- Rb2PtCl4I2: ML-estimated band gap ~ 2.13 eV
- Dy4Sn2Rh2O13: ML-estimated incompressibility ~ 218 GPa